amorphous Ge21Sb79 by ML-r²SCAN with HSE06's shift (remark: a learned potential made the glass; this method failed a lab check) -> predicted Tauc band gap 0.3 eV
melt-quenched amorphous In₄₇Te₁₁Se₄₂ (at.%) by ML-r²SCAN with HSE06's shift (remark: a learned potential made the glass; this method failed a lab check) -> predicted Tauc band gap 0.9 eV
melt-quenched amorphous Ge₄₅Se₂₉S₂₆ (at.%) by ML-r²SCAN with HSE06's shift (remark: a learned potential made the glass; this method failed a lab check) -> predicted Tauc band gap 1.2 eV
melt-quenched amorphous Ag₂₁In₃Te₇₆ (at.%) by ML-r²SCAN with HSE06's shift (remark: a learned potential made the glass; this method failed a lab check) -> predicted Tauc band gap 0.4 eV
melt-quenched amorphous Ge₂₆Si₁₉Te₂₂Se₃₃ (at.%) by ML-r²SCAN with HSE06's shift (remark: a learned potential made the glass; this method failed a lab check) -> predicted Tauc band gap 1.1 eV
melt-quenched amorphous Ge₂₃P₃₀Te₄₇ (at.%) by ML-r²SCAN with HSE06's shift (remark: a learned potential made the glass; this method failed a lab check) -> predicted Tauc band gap 0.5 eV
melt-quenched amorphous (SiO₂)₀.₉₃(Nb₂O₅)₀.₀₇ by ML-r²SCAN with HSE06's shift (remark: a learned potential made the glass; this method failed a lab check) -> predicted Tauc band gap 5.2 eV
amorphous Hf51Si28Ge16Ni5 oxynitride with 81% N by ML-r²SCAN with HSE06's shift (remark: a learned potential made the glass; this method failed a lab check) -> predicted Tauc band gap 3.2 eV
melt-quenched amorphous In₃₆Sn₁₉Se₂₆S₁₉ (at.%) by ML-r²SCAN with HSE06's shift (remark: a learned potential made the glass; this method failed a lab check) -> predicted Tauc band gap 0.6 eV
melt-quenched amorphous As₄₂Se₂₂S₃₆ (at.%) by ML-r²SCAN with HSE06's shift (remark: a learned potential made the glass; this method failed a lab check) -> predicted Tauc band gap 1.8 eV
melt-quenched amorphous Ge₂₇Te₅₈Se₁₅ (at.%) by ML-r²SCAN with HSE06's shift (remark: a learned potential made the glass; this method failed a lab check) -> predicted Tauc band gap 0.7 eV
melt-quenched amorphous Si₀.₅W₀.₅O₂.₁₄₃N₀.₂₃₈ by ML-r²SCAN with HSE06's shift (remark: a learned potential made the glass; this method failed a lab check) -> predicted Tauc band gap 3.9 eV
melt-quenched amorphous Sr₀.₅₇Al₀.₄₃O₀.₅₈₂N₀.₄₂₂ by ML-r²SCAN with HSE06's shift (remark: a learned potential made the glass; this method failed a lab check) -> predicted Tauc band gap 3.0 eV
melt-quenched amorphous (HfO₂)₀.₅₄(SiO₂)₀.₃₂(WO₃)₀.₁₄ by ML-r²SCAN with HSE06's shift (remark: a learned potential made the glass; this method failed a lab check) -> predicted Tauc band gap 4.4 eV
amorphous Sb27Ge16Te45S12 by ML-r²SCAN with HSE06's shift (remark: a learned potential made the glass; this method failed a lab check) -> predicted Tauc band gap 0.7 eV
melt-quenched amorphous C₁₀Se₂₂S₆₈ (at.%) by ML-r²SCAN with HSE06's shift (remark: a learned potential made the glass; this method failed a lab check) -> predicted Tauc band gap 2.1 eV
amorphous Si82Cu11Al7 oxide by ML-r²SCAN with HSE06's shift (remark: a learned potential made the glass; this method failed a lab check) -> predicted Tauc band gap 5.1 eV
melt-quenched amorphous Al₀.₆₈Y₀.₃₂O₀.₈₄₆N₀.₄₃₆ by ML-r²SCAN with HSE06's shift (remark: a learned potential made the glass; this method failed a lab check) -> predicted Tauc band gap 4.2 eV
amorphous Sb27Ge38S35 by ML-r²SCAN with HSE06's shift (remark: a learned potential made the glass; this method failed a lab check) -> predicted Tauc band gap 0.5 eV
melt-quenched amorphous (Sc₂O₃)₀.₆₆₇(ZrO₂)₀.₃₃₃ by ML-r²SCAN with HSE06's shift (remark: a learned potential made the glass; this method failed a lab check) -> predicted Tauc band gap 5.3 eV
amorphous Si94Hf6 oxide by ML-r²SCAN with HSE06's shift (remark: a learned potential made the glass; this method failed a lab check) -> predicted Tauc band gap 7.0 eV
melt-quenched amorphous Si₀.₇Mg₀.₃O₀.₃₃₆N₀.₉₀₉ by ML-r²SCAN with HSE06's shift (remark: a learned potential made the glass; this method failed a lab check) -> predicted Tauc band gap 4.7 eV
melt-quenched amorphous Hf₀.₆₈Zr₀.₁₇Si₀.₁₅O₀.₈N₀.₈ by ML-r²SCAN with HSE06's shift (remark: a learned potential made the glass; this method failed a lab check) -> predicted Tauc band gap 3.3 eV
amorphous Ag46Te54 by ML-r²SCAN with HSE06's shift (remark: a learned potential made the glass; this method failed a lab check) -> predicted Tauc band gap 0.7 eV
amorphous Sb26Nb11Se63 by ML-r²SCAN with HSE06's shift (remark: a learned potential made the glass; this method failed a lab check) -> predicted Tauc band gap 1.3 eV
amorphous Zr65W26Ta9 oxide by ML-r²SCAN with HSE06's shift (remark: a learned potential made the glass; this method failed a lab check) -> predicted Tauc band gap 4.2 eV
melt-quenched amorphous Zr₀.₅₄La₀.₄₆O₀.₈₄₈N₀.₆₁₄ by ML-r²SCAN with HSE06's shift (remark: a learned potential made the glass; this method failed a lab check) -> predicted Tauc band gap 3.1 eV
melt-quenched amorphous (SiO₂)₀.₅₆(HfO₂)₀.₃₂(MgO)₀.₁₂ by ML-r²SCAN with HSE06's shift (remark: a learned potential made the glass; this method failed a lab check) -> predicted Tauc band gap 6.2 eV
melt-quenched amorphous Si₀.₉Al₀.₁O₀.₃₂₄N₁.₀₈₄ by ML-r²SCAN with HSE06's shift (remark: a learned potential made the glass; this method failed a lab check) -> predicted Tauc band gap 4.8 eV
melt-quenched amorphous La₀.₆₆Si₀.₃₄O₀.₆₆₈N₀.₆₆₈ by ML-r²SCAN with HSE06's shift (remark: a learned potential made the glass; this method failed a lab check) -> predicted Tauc band gap 3.3 eV
melt-quenched amorphous Ag₃₁Se₆₉ (at.%) by ML-r²SCAN with HSE06's shift (remark: a learned potential made the glass; this method failed a lab check) -> predicted Tauc band gap 0.7 eV
amorphous Ge20As25Te55 by ML-r²SCAN with HSE06's shift (remark: a learned potential made the glass; this method failed a lab check) -> predicted Tauc band gap 0.7 eV